## amorphous Ta40Ge38Sr22 oxide
ML-r²SCAN+rVV10 results
remark: a learned potential made the glass
formation energy: -2.63 eV atom⁻¹

## amorphous Sb11Se45Te44
ML-r²SCAN+rVV10 results
remark: a learned potential made the glass
formation energy: 0.04 eV atom⁻¹

## amorphous Zr83Ti17 oxide
ML-r²SCAN+rVV10 results
remark: a learned potential made the glass
formation energy: -3.61 eV atom⁻¹

## amorphous Hf59Zr41 oxynitride with 11% N
ML-r²SCAN+rVV10 results
remark: a learned potential made the glass
formation energy: -3.46 eV atom⁻¹

## amorphous Al53La28Zr19 oxide
ML-r²SCAN+rVV10 results
remark: a learned potential made the glass
formation energy: -3.48 eV atom⁻¹

## amorphous Fe77P17Ti6
ML-DFT (r2SCAN) results
remark: a learned potential made the glass
formation energy: -0.13 eV atom⁻¹

## amorphous As33Se37S30
ML-r²SCAN+rVV10 results
remark: a learned potential made the glass
formation energy: -0.01 eV atom⁻¹

## amorphous B24Mo27H49 (ρ = 2.405 g/cm³)
ML-r²SCAN+rVV10 results
remark: a learned potential made the glass
formation energy: 0.14 eV atom⁻¹

## amorphous Ta61Hf39 oxide
ML-r²SCAN+rVV10 results
remark: a learned potential made the glass
formation energy: -3.27 eV atom⁻¹

## amorphous Zn43Se57
ML-r²SCAN+rVV10 results
remark: a learned potential made the glass
formation energy: -0.62 eV atom⁻¹

## amorphous Ge74Ga26 oxide
ML-r²SCAN+rVV10 results
remark: a learned potential made the glass
formation energy: -1.76 eV atom⁻¹

## amorphous Ba59H35N6 (ρ = 2.162 g/cm³)
ML-r²SCAN+rVV10 results
remark: a learned potential made the glass
formation energy: -0.49 eV atom⁻¹

## amorphous Ga28Si13Sb3Te56
ML-r²SCAN+rVV10 results
remark: a learned potential made the glass
formation energy: -0.17 eV atom⁻¹

## amorphous 36.1Nb2O5–49SiO2–15ZrO2 (mol%)
ML-r²SCAN+rVV10 results
remark: a learned potential made the glass
formation energy: -2.96 eV atom⁻¹

## amorphous Hf0.46La0.31Sc0.23O0.692N0.692
ML-r²SCAN+rVV10 results
remark: a learned potential made the glass
formation energy: -2.70 eV atom⁻¹

## amorphous 50HfO2–43.6SiO2–6.4Al2O3 (mol%)
ML-r²SCAN+rVV10 results
remark: a learned potential made the glass
formation energy: -3.32 eV atom⁻¹

## amorphous B80Hf20
ML-DFT (r2SCAN) results
remark: a learned potential made the glass
formation energy: -0.39 eV atom⁻¹

## amorphous Si56B27Al17 oxide
ML-r²SCAN+rVV10 results
remark: a learned potential made the glass
formation energy: -2.87 eV atom⁻¹

## amorphous Ga48Zn35Hf17 oxide
ML-r²SCAN+rVV10 results
remark: a learned potential made the glass
formation energy: -2.23 eV atom⁻¹

## amorphous Mo62P21Zr17
ML-DFT (r2SCAN) results
remark: a learned potential made the glass
formation energy: -0.24 eV atom⁻¹

## amorphous Si53W47 oxide
ML-r²SCAN+rVV10 results
remark: a learned potential made the glass
formation energy: -2.52 eV atom⁻¹

## amorphous La49Al25Zr26 oxide
ML-r²SCAN+rVV10 results
remark: a learned potential made the glass
formation energy: -3.62 eV atom⁻¹

## amorphous 94.2HfO2–5.8Y2O3 (mol%)
ML-r²SCAN+rVV10 results
remark: a learned potential made the glass
formation energy: -3.75 eV atom⁻¹

## amorphous 67.5B2O3–24.6MgO–7.9Al2O3 (mol%)
ML-r²SCAN+rVV10 results
remark: a learned potential made the glass
formation energy: -2.66 eV atom⁻¹

## amorphous Y94Ba6 oxide
ML-r²SCAN+rVV10 results
remark: a learned potential made the glass
formation energy: -3.73 eV atom⁻¹

## amorphous 32.5In2O3–30.1Ga2O3–37.4GeO2 (mol%)
ML-r²SCAN+rVV10 results
remark: a learned potential made the glass
formation energy: -1.85 eV atom⁻¹

## amorphous Si25Sb18W9Ca48
ML-r²SCAN+rVV10 results
remark: a learned potential made the glass
formation energy: -0.36 eV atom⁻¹

## amorphous Bi39Ta28Zr21Lu12 oxide
ML-r²SCAN+rVV10 results
remark: a learned potential made the glass
formation energy: -2.69 eV atom⁻¹

## amorphous 52.7ZrO2–21.5SiO2–18.3TiO2–7.5Lu2O3 (mol%)
ML-r²SCAN+rVV10 results
remark: a learned potential made the glass
formation energy: -3.48 eV atom⁻¹

## amorphous Ge28Te39Se19S14
ML-r²SCAN+rVV10 results
remark: a learned potential made the glass
formation energy: -0.08 eV atom⁻¹

## amorphous Ge10P7Te83
ML-r²SCAN+rVV10 results
remark: a learned potential made the glass
formation energy: 0.12 eV atom⁻¹

## amorphous Si67Al33 oxynitride with 19% N
ML-r²SCAN+rVV10 results
remark: a learned potential made the glass
formation energy: -2.60 eV atom⁻¹